hexagonal K₃Bi (0001) on a hexagonal ScAl₃C₃ (0001) substrate by ML-r2SCAN+rVV10 (remark: this method failed a lab check) → work of separation 1.24 J/m²